Machine-learning estimates for possibly hypothetical materials (not first-principles results)

Y$_2$Cu$_5$Te$_3$Se$_6$ in Immm, orthorhombic / ML-r2SCAN+rVV10 / interband ε2 (2 eV): 8